# Approximate values from a learned model for real and hypothetical materials

According to ML-r²SCAN, BaAg3Tc4O12 in Im-3 has a Young's modulus of 242 GPa.
According to ML-r²SCAN, monoclinic Mo₂ZrO₈ in C2/c (T/K = 300) has a frequency below which phonons contribute 50% of κL of 65.7 cm-1.